Rough figures, taken from calculations and perturbed at random

At the approximate DFT-HSE06 level, S on N's site next to Ti on Al's site in wurtzite AlN (P63mc) shows a binding energy (positive if they attract) (S_N(+1) + Ti_Al(+1) → S_N–Ti_Al(+2)) of -0.72 eV.
At the approximate DFT-HSE06 level, the C_O-Ta_Hf associate in m-hafnium oxide shows a transition level below conduction band (+2/-1) of 3.28 eV.
According to approximate DFT-HSE06, Zn_i migration in zirconia (ZrO2) (P2_1/c) (monoclinic, q = +2) has a migration barrier (within the (1 0 0) plane) of 1.93 eV.
At the approximate DFT-HSE06 level, the P_N-V_Ga associate in alpha-gallium nitride (remark: P_N–v_Ga can rearrange into a lower defect) shows a binding energy (positive if they attract) (P_N(0) + v_Ga(-2) → P_N–v_Ga(-2)) of 1.64 eV.